{"compound": "glassy molybdenum-zirconium-boron-hydrogen (60 at.% Mo, 16 at.% Zr, 11 at.% B and 13 at.% H, density 1.725 g/cm³)", "method": "ML-r2SCAN", "remark": "a learned potential made the glass", "static dielectric constant": 16.2}
{"compound": "TiIr3(110)/La4Ti3O12(0001) interface", "method": "ML-r2SCAN+rVV10 with HSE06 band edges", "remark": "this method failed a lab check", "barrier height ΦBn [eV]": 0.61}